These calculated values have been blurred a little, so none is exact.

This section concerns migration of the Ta interstitial in wurtzite ZnO (P6_3mc, charge state +5) (remark: In r2SCAN a form with the displaced host atom further from the guest, or the host further rearranged, lies up to 0.8 eV below the lowest compact form), whose ΔE_m for migration in the (0 0 1) plane in approximate HSE is about 1.21 eV.
Modelling a substitutional S impurity at the O site paired with a substitutional Be impurity at the Ga site in beta-Ga2O3 with approximate r²SCAN, one finds that the E(3+/+) - E_VBM is 0.5 eV.
With the approximate HSE functional, the complex binding energy for neutral pair from neutral constituents (positive if bound) for the Li interstitial paired with a substitutional C impurity at the As site in zinc-blende GaAs works out to about 1.50 eV.
Q: What is the approximate HSE06 + SOC electron SBH shift for the a-Ti0.50(Si,Ge)0.50/Si0.5Ge0.5 junction (sample 6) with one Ge atom of the amorphous film (site 6, next to 5 Ti and 2 Si) replaced by Sb? A: about 0.08 eV.
The value we adopt for the approximate r²SCAN unrelaxed work of separation of the CoRu/amorphous ZrO2 interface (remark: a learned potential made the glass) is 2.33 J m⁻².
Here the relative energy ΔE at the substitutional As site in the third atomic layer of GaAs (main interface site taken as zero) for C substituting for As or P at the In0.5Ga0.5P/GaAs(001) interface (1.56×10¹⁴ per cm²) is given by approximate HSE as -0.01 eV.
As for the amorphous B0.7Ba0.3O1.35/GaN interface (remark: a learned potential made the glass), the valence band offset (barrier for holes) with approximate r2SCAN with hybrid band edges comes out at about 2.1 eV.
If approximate HSE is used for vacancy-assisted diffusion of substitutional C on O sites in rutile SnO2 (P4_2/mnm, charge state 0, unpaired electrons: 2) (remark: At the lowest form or the saddle a carrier is only weakly bound, and spreads over much of the supercell), the resulting migration barrier E_m in the [0 0 1] direction is about 2.4 eV.
Turning to vacancy-assisted diffusion of substitutional Cr on Ru sites in hcp Ru (P6_3/mmc), the approximate r²SCAN activation energy of diffusion amounts to 4.71 eV.
If you need the conduction band offset (LaOF relative to Sr3GeO) for the LaOF(100)/Sr3GeO(100) heterojunction, approximate r2SCAN+rVV10 with HSE06 band edges gives about 1.44 eV.
In this work, the n-SBH for LaZn/4H-SiC(0001) (remark: this method failed its lab check) at the approximate r2SCAN with HSE06 band edges level is 1.36 eV.
The approximate r2SCAN (Ansatz, relaxing) functional places the GB segregation energy E_seg per defect for a Σ11(113) Co grain boundary with H segregated to interstitial site 1 at -0.31 eV.
